Surrogate-model predictions

ML-r2SCAN+rVV10 run on Tc (10-11) [P63/mmc] grown on LiTl (100) [Pm-3m] finished: work of separation = 2.4 J/m²